At the ML-r2SCAN level, amorphous SiO2/HfO2 with a mixed-oxide dipole layer (50% La, 50% Tc) (remark: a learned potential made the glass; this method failed a lab check; the HfO2 is largely crystalline) shows a Vt shift of -0.470 V.